a-Al2O3 with a TaV metal gate by ML-r²SCAN (remark: a learned potential made the glass; this method failed a lab check) → effective work function 3.83 eV
glassy La–Si–Zr–O (29.4 at.% La, 5.4 at.% Si, 3.4 at.% Zr and 61.8 at.% O) by ML-r²SCAN (remark: a learned potential made the glass) → static dielectric constant 23.3
Zn2CdBe2Se5 in I-4m2, (114) surface plane, from the bulk band edges by ML-r²SCAN+rVV10 → ionization potential (IP) 5.85 eV
In3GdO6 in P2_12_12_1, (001) surface plane, from the bulk band edges by ML-r²SCAN → ionization potential (IP) 6.62 eV
Zr2Ni on a c-BN(001) substrate by ML-r²SCAN with HSE06 band edges (remark: this method failed a lab check) → n-SBH 3.47 eV
Co2Rb2O3 in R-3, (0001) surface plane, from the bulk band edges by ML-r²SCAN+U → ionization potential (IP) 1.98 eV
InSb(110) [F-43m] on CdS(100) [F-43m] by ML-r²SCAN+rVV10 (remark: this method failed a lab check) → work of separation (WoS) 0.81 J m-2
Hf(0001)/CeO2(110) interface by ML-r²SCAN+rVV10 with HSE06 band edges → n-SBH 0.54 eV
Co5IrPt4 in P4/mmm, (111) surface by ML-r²SCAN → workfunction 4.94 eV
SrCdMg30O32 in P4/mmm, neutral magnesium monovacancy, Mg-rich conditions by ML-r²SCAN → ΔEf 7.07 eV
SSe2 in P-3m1 by ML-r²SCAN+rVV10 (remark: without LO-TO splitting) → highest Γ-point phonon frequency 313 cm-1
silica (SiO2) in C2/m, fluorine-on-oxygen substitution, in the growth limit that most favours this defect by ML-r²SCAN with HSE06 band edges (remark: further charges may be stable) → formation energy for EF in the middle of the band gap 0.97 eV
Al2SrH2S4O in Pnma by ML-r²SCAN → electron band mass 0.64 m_e
BaZnCu2O4 in Amm2, at 300 K by ML-r²SCAN → lattice thermal conductivity κ_pure of isotopically pure material 3.7 W/(m K)
Ta2MnCo9Cu4Pt3 in P4/mmm by ML-r²SCAN → ωp 3.31 eV
Mo4LaCaBa4O14 in Pbca, (021) surface plane, from the bulk band edges by ML-r²SCAN+U → ionization potential (IP) 3.37 eV
PtCa5Ge2 in I4/mcm by ML-r²SCAN → ωp 1.80 eV
NbV4Ag3Pb6Se4O16 in P3m1, (10-10) surface, from the bulk band edges by ML-r²SCAN → ionization potential (IP) 5.42 eV
U5Mo in P3m1, Mo migration by the interstitial mechanism, path: the easiest by ML-r²SCAN on a learned potential's paths → migration energy ΔEm 0.51 eV
a-Al2O3 with a Re3Cu metal gate by ML-r²SCAN (remark: a learned potential made the glass) → W_sep (unrelaxed) 1.62 J m-2
GaRe4Hf5 in P4/mmm by ML-r²SCAN → elastic shear modulus 85 GPa
MgO(100) [Fm-3m]/Bi2S3(100) [Pnma] interface by ML-r²SCAN+rVV10 with HSE06 band edges → valence band discontinuity ΔEv (positive if higher in the film) -0.48 eV
amorphous Al51Hf35Zr14 oxide by ML-r²SCAN+rVV10 (remark: a learned potential made the glass) → density ρ 6.15 g/cm3
Bi2O3(11-1) [P2_1/c]/La2Zr2O7(110) [Fd-3m] interface by ML-r²SCAN+rVV10 with HSE06 band edges → valence band discontinuity ΔEv (positive if higher in the film) 1.12 eV